ML-DFT-r2SCAN gives crystalline Ta3W deposited on a-ZrO2 (remark: a learned potential made the glass) an unrelaxed work of separation of 3.74 J/m².

ML-DFT-r2SCAN gives crystalline In3Mg on amorphous ZrO2 (remark: a learned potential made the glass) an unrelaxed work of separation of 1.19 J/m².

ML-DFT-r2SCAN predicts that largely disordered CaMo deposited on a-HfO2 (remark: a learned potential made the glass) has an unrelaxed work of separation of 3.37 J/m².

ML-DFT-r2SCAN predicts that Hf3V deposited on a-ZrO2, with 2 O/nm² at the interface (remark: a learned potential made the glass) has an unrelaxed work of separation of 4.46 J/m².